Compound & Symmetry & System & Theory & Remark & Defect formation energy of the +1 charge state for E$_F$ at the valence band edge [eV] \\
\hline
yttrium scandium nitride (Y$_5$ScN$_6$) & C2/m & O dopant on a N site (ON), optimal growth conditions for forming the defect & ML-r2SCAN with HSE06 band edges & further charges may be stable & -1.76 \\
NiCuSeO$_3$ & P2$_1$2$_1$2$_1$ & missing Se atom (VSe), optimal growth conditions for forming the defect & ML-r2SCAN with HSE06 band edges & further charges may be stable & 2.20 \\